Neural-network predictions for known or invented materials (not first-principles results)

the trigonal Se(10-10)/tetragonal Ba2ZnN2(001) interface was studied in ML-r2SCAN+rVV10 with HSE06 band edges, where its valence offset (film less substrate) equals -0.54 eV.

A (30-32)-oriented surface of MnPtAs (space group P-62m) was studied in ML-DFT-r2SCAN, where its surface energy equals 0.72 J/m2.

Within ML-DFT-r2SCAN, amorphous SiO2/HfO2 with an oxide layer of 75% Mo and 25% Ce (remark: a learned potential made the glass; this method failed a lab check; the HfO2 is largely crystalline) is found to have a threshold shift of -0.395 V.

Within ML-r2SCAN+U, CuMg14CdO16 (space group Pmmm) (remark: without LO-TO splitting) is found to have a top optical phonon of 638 cm-1.

Within ML-DFT-r2SCAN, the crystalline Os3Au–a-Al2O3 interface (remark: a learned potential made the glass) is found to have a unrelaxed work of separation of 1.20 J/m².

Within ML-DFT-r2SCAN, YbInCu (space group Pnma) is found to have a plasma frequency of 3.44 eV.

AlNb3N4 (space group Pm-3m) was studied in ML-DFT-r2SCAN, where its shear modulus equals 91 GPa.

Within ML-DFT-r2SCAN, neutral Va(N) in Mo2N (dimolybdenum nitride) (space group C2/m) (N-rich limit) is found to have a defect formation energy of 1.60 eV.

A dilute Au solute in Nb (space group Im-3m) was studied in ML-DFT-r2SCAN, where its heat of solution from its element equals -0.66 eV.

Y5W18C6 (space group R-3m) was studied in ML-DFT-r2SCAN, where its phonon-limited resistivity at 300 K equals 55 μΩ cm.

Within ML-DFT-r2SCAN, a (111)-oriented surface of ordered Pd3Ga0.5Al0.5 (space group P4/mmm) is found to have a work function of 4.62 eV.

wurtzite ammonium fluoride was studied in ML-r2SCAN+rVV10, where its energy of formation equals -0.93 eV/atom.

Within ML-DFT-r2SCAN, Sc5C2 (space group R-3m) is found to have a bulk modulus of 79 GPa.

O on S's site in IrS2 (space group Pnma) (in the growth that favours it most) was studied in ML-r2SCAN with HSE06 band edges (remark: further charges may be stable), where its formation energy with Fermi level in mid gap equals 0.76 eV.

LaCrO3 (space group Pnma) was studied in ML-r2SCAN+U, where its mean electron mass equals 1.14 m_e.

Within ML-r2SCAN+rVV10, Mg3In2Te6 (space group R3) (at 300 K) is found to have an isotopically pure lattice thermal conductivity of 2.47 W/(m K).

Within ML-r2SCAN+rVV10, amorphous W-Si (9 at.% Si, balance W, mass density 3.004 g cm⁻³) (remark: a learned potential made the glass) is found to have a Young's modulus of 386 GPa.

Within ML-DFT-r2SCAN, RaWO2F4 (space group P2/c) is found to have a mean electron mass of 11.9 m_e.

Li3CoMn2O6 (space group P63cm) was studied in ML-r2SCAN+U (remark: without LO-TO splitting), where its top optical phonon equals 679 cm-1.

Ta7Mn18 (space group R-3m) was studied in ML-DFT-r2SCAN, where its bulk modulus equals 114 GPa.

A (01-18)-oriented surface of Sc4AgFe3 (space group R-3m) was studied in ML-DFT-r2SCAN, where its surface energy equals 1.38 J/m2.

Within ML-DFT-PBEsol, Li2HfPt2Ni (space group P4/mmm) is found to have a bulk modulus of 134 GPa.

A (11-20)-oriented surface of Ba3Ho4O9 (space group R32) (from the bulk band edges) was studied in ML-DFT-r2SCAN (remark: 4f levels left out), where its ionization energy equals 3.74 eV.

Cmcm ZrSi(001) on R-3m BaSiF6(11-20) was studied in ML-r2SCAN+rVV10 (remark: this method failed a lab check), where its work of separation equals 0.52 J/m².